Calculated results with some random noise added

Within approximate HSE06, a complex of a nitrogen atom occupying an oxygen site and yttrium substituting for aluminum in α-Al2O3 (space group R-3c) is found to have a neutral complex dissociation energy of 0.56 eV.